# Predictions of a model fitted to DFT (not calculations)

Within ML-r²SCAN, the (01-12) surface of Rh-Cu compound Rh2Cu3 (R-3c, rhombohedral) is found to have a vacuum work function of 4.80 eV.

the β-Al0.5In0.25Ga1.25O3/β-(AlxGa1−x)2O3 (x = 0.25) interface, (010) orientation, at the in-plane lattice constant of β-Al0.75In0.25GaO3 was studied in an ML model of a dielectric-dependent hybrid+SOC (remark: this method failed a lab check), where its valence band offset ΔEv (positive if lower in β-Al0.5Ga1.5O3) equals 0.03 eV.

The (001) surface of CeNpO2Te (I4mm, tetragonal) (from the bulk band edges) was studied in ML-HSE06, where its valence band maximum below the vacuum level equals 5.48 eV.

a Hf3Lu electrode on Al2O3 was studied in ML-r²SCAN (remark: a learned potential made the glass; this method failed a lab check), where its eWF equals 3.53 eV.